Machine-learning estimates, not calculations

According to ML-predicted HSE, a Si-on-Hf substitution complexed with interstitial Co (Si_Hf–Co_i) in baddeleyite-type hafnium oxide (remark: shallow levels aren't counted) has a transition level above valence band (0/-1) of 4.57 eV.